Calculated results with some random noise added

{"compound": "alpha-Al2O3", "space_group": "R-3c", "system": "carbon–zirconium complex (CAl–ZrAl)", "method": "approximate HSE06", "remark": "C_Al–Zr_Al(-2) has rearranged away from the named sites; the host may rearrange around C_Al–Zr_Al(-2); C_Al–Zr_Al(-3) has rearranged away from the named sites; the host may rearrange around C_Al–Zr_Al(-3)", "transition level above valence band (-2/-3) [eV]": 6.11}
{"compound": "gallium nitride GaN", "system": "beryllium–calcium complex (BeGa–CaGa)", "method": "approximate HSE06", "remark": "the host may rearrange around Be_Ga–Ca_Ga(+1)", "transition level above valence band (+1/0) [eV]": 0.17}
{"compound": "monoclinic HfO2", "system": "nitrogen replacing oxygen (NO)", "method": "approximate HSE06", "transition level above valence band (+2/-1) [eV]": 1.15}
{"compound": "2H-MoS2", "system": "titanium–vacancy complex (TiMo–VMo)", "method": "approximate HSE06", "transition level above valence band (-1/-2) [eV]": 0.52}
{"compound": "diamond cubic Si", "space_group": "Fd-3m", "system": "S on Si's site next to Sb on Si's site", "method": "approximate HSE06", "transition level above valence band (+1/0) [eV]": 1.04}
{"compound": "monoclinic ZrO2", "system": "gallium–niobium complex (GaZr–NbZr)", "method": "approximate HSE06", "transition level above valence band (0/-1) [eV]": 4.3}
{"compound": "aluminum nitride AlN", "system": "carbon–vacancy complex (CN–VN)", "method": "approximate HSE06", "transition level above valence band (0/-1) [eV]": 4.44}
{"compound": "alpha-quartz SiO2", "space_group": "P3221", "system": "C on Si's site next to S on O's site", "method": "approximate HSE06", "remark": "C_Si–S_O can rearrange into a lower defect", "transition level above valence band (+1/0) [eV]": 2.24}